Learned estimates of DFT results

Aluminum vacancy migration in Al3 C3 Co2 Mn4 [Fmm2] (path: the easiest) was studied in ML-r2SCAN on a learned potential's paths, where its migration barrier equals 0.86 eV.

Within ML-r2SCAN+rVV10, an AgMg (110)/MgSiN2 (010) (β-NaFeO2 structure) stack (remark: this method failed a lab check) is found to have a work of separation of 1.38 J m⁻².

Within ML-r2SCAN+rVV10 with HSE06 band edges, Co2MnSi (110) on a ZnSb2O6 (100) substrate, lattice match 3 (remark: this method failed a lab check) is found to have an E_c − E_F at the interface of -0.33 eV.

Within ML-r2SCAN+rVV10, a Cs1 K2 O8 Tb1 V2(01-11) slab [P-3m1] (remark: 4f levels left out) is found to have an ionization potential of 5.50 eV.

Within ML-r2SCAN+rVV10, GaO2H (100)/Nb3Au (110) (remark: this method failed a lab check) is found to have a work of separation of 2.42 J m⁻².

Cr22 Nd1 O34 [Pm] was studied in ML-HSE06, where its high-frequency dielectric constant ε_∞ equals 5.28.

N_{Sb} in Al2 Sb6 Sr5 [Pnma] was studied in ML-HSE06 (remark: further charges may be stable), where its acceptor ionization energy (0/1−) equals 0.71 eV.

The (100) surface of AsPO3 [P21/c] was studied in ML-r2SCAN+D4, where its ionization potential equals 6.73 eV.

Within ML-r2SCAN+rVV10, amorphous Sn50Si27Al23 oxide (remark: a learned potential made the glass) is found to have a gravimetric density of 4.71 g cm⁻³.

Ru (0001)/Bi2Te3 (0001) was studied in ML-r2SCAN+rVV10 (remark: this method failed a lab check), where its work of separation equals 1.72 J m⁻².

Within ML-r2SCAN, the (0001) surface of Ni2CuSi4 [R-3m] is found to have a surface energy σ of 1.52 J m⁻².

Pd1 Ru5 V4 [P63/mmc] was studied in ML-PBEsol, where its K_0 equals 273 GPa.

Ag3 Cl8 Rh1 [C222] was studied in ML-r2SCAN+rVV10, where its K_0 equals 24.3 GPa.

Within ML-r2SCAN+rVV10, amorphous Si25Sb14Se61 (remark: a learned potential made the glass) is found to have a gravimetric density of 3.82 g cm⁻³.

Within ML-r2SCAN+rVV10, K2 Mg1 Np2 S6 [C2/m] is found to have an electron band mass of 10.8 m₀.

Rb7SnBi7Pd7Se [R3m] was studied in ML-HSE06, where its estimated band gap equals 0.08 eV.

Within ML-r2SCAN, neutral V_{Lu} in Ga2 Lu1 Nb3 O12 [P-1] (Lu-rich limit) is found to have an E_form of 14.57 eV.

As1 Gd1 O4 [I41/amd] was studied in ML-r2SCAN, quasi-harmonic to first order, where its r²SCAN orientation-averaged coefficient of linear thermal expansion at 300 K equals 3.6 ppm/°C.

Ga2 Ge2 K1 [P4/nmm] was studied in ML-r2SCAN+rVV10, where its K_0 equals 48.7 GPa.

Br1 Gd1 O1 [P4/nmm] (at T = 300 K) was studied in ML-r2SCAN, where its monoisotopic lattice thermal conductivity equals 5.7 W/(m K).

Within ML-r2SCAN, a Co2 Po1 Se5 Zn4(132) slab [Imm2] is found to have a surface energy σ of 0.42 J m⁻².

Within ML-r2SCAN+rVV10, PdSb2 (111)/FeF2 (101) (remark: this method failed a lab check) is found to have a work of separation of 0.89 J m⁻².

Within ML-r2SCAN, quasi-harmonic to first order, ScB3Se6 [P-31c] is found to have a r²SCAN orientation-averaged coefficient of linear thermal expansion at 300 K of 13.7 ppm/°C.

AcMgAgP2 [P3m1] (at 300 K) was studied in ML-r2SCAN, where its monoisotopic lattice thermal conductivity equals 2.14 W/(m K).

C and F on each other's sites in (C2F4)5(C2IF3) [P1] (charge: 0) was studied in ML-r2SCAN, where its E_f (close antisite pair) equals 3.82 eV.

As_{Cu} in C1 Cu1 Li1 O3 [P21/c] was studied in ML-HSE06 (remark: further charges may be stable), where its ε(1+/0) − E_v equals 0.87 eV.

a HfNi2Si2 contact to N-terminated diamond (111) was studied in ML-r2SCAN with HSE06 band edges (remark: this method failed a lab check), where its E_c − E_F at the interface equals 1.08 eV.

Within ML-HSE06, W_{Nb} in double perovskite Sr2DyNbO6 (remark: further charges may be stable; 4f levels left out) is found to have an ε(1+/0) − E_v of 3.94 eV.

Ba1 Mn1 S5 Sc2 [Pbam] was studied in ML-r2SCAN, where its formation enthalpy equals -2.04 eV per atom.

Within ML-r2SCAN, Be1 Ce1 H5 [Imm2] is found to have a K_0 of 73 GPa.

Within ML-r2SCAN+rVV10, 1L WSi2N4/Zn (10-10) is found to have an ideal work of separation (unrelaxed) of 0.35 J m⁻².

Within an ML model of a dielectric-dependent hybrid + spin-orbit coupling, NaTaO3/AgTa0.5Sb0.5O3 on LSAT(001) (remark: this method failed a lab check) is found to have a conduction-band offset (AgTa0.5Sb0.5O3 minus NaTaO3) of 0.05 eV.